Predictions of a model fitted to DFT for known or invented materials (not simulated directly).

We ran ML-r2SCAN meta-GGA on La2Ni4AgGa3 (P-4m2) and found that its N(E_F) is 0.64 per eV per atom.